crystal & functional & remark & ε$_s$ \\
\hline
non-crystalline Te$_{30.9}$B$_{4.6}$O$_{56.1}$N$_{8.4}$ & ML-r2SCAN & a learned potential made the glass & 20.7 \\
non-crystalline lanthanum tungsten silicon oxide (La$_{0.48}$W$_{0.29}$Si$_{0.23}$O$_{2.05}$) & ML-r2SCAN & a learned potential made the glass & 14.6 \\
non-crystalline Al-Sr-O (cation ratio Al:Sr = 80:20) & ML-r2SCAN & a learned potential made the glass & 9.1 \\
non-crystalline Se-As-S (30 at.% As and 7 at.% S, balance Se) & ML-r2SCAN & a learned potential made the glass & 10.2 \\
non-crystalline Hf$_{17.1}$Al$_{15.8}$Sr$_{8.3}$Zr$_{2.6}$O$_{25.9}$N$_{30.4}$ & ML-r2SCAN & a learned potential made the glass & 16.2 \\
amorphous Sb21Ge25Se54 & ML-r2SCAN & a learned potential made the glass & 20.4 \\
amorphous Mo60Si29B11 oxide & ML-r2SCAN & a learned potential made the glass & 8.1 \\
non-crystalline IZO (Zn:In = 86:14) & ML-r2SCAN & a learned potential made the glass & 12.8 \\
non-crystalline niobium zirconium bismuth oxide (Nb$_{0.49}$Zr$_{0.35}$Bi$_{0.16}$O$_{2.165}$) & ML-r2SCAN & a learned potential made the glass & 24.3 \\
amorphous Si97Te3 oxide & ML-r2SCAN & a learned potential made the glass & 3.84 \\
amorphous Al30H42Si28 at 1.984 g/cm³ & ML-r2SCAN & a learned potential made the glass & 11.6 \\
non-crystalline La$_{42.2}$Hf$_{2.7}$O$_{28.1}$N$_{27}$ & ML-r2SCAN & a learned potential made the glass & 28.2 \\